Estimates, from a fitted model

compound | ML-estimated band-gap energy [eV]
Cs2WO0.4Cl5.6 1.3
HoSiAgS4 3.0
Sr2PdTiO6 1.6
K2Ga2SiSe6 2.7
KInOs2O6 0.30
Ca0.02Na5Mg0.98SO2 2.9
Ag0.92Na0.08ScSe2O8 (#12) 3.9
Lu0.8Yb0.2VO4 3.7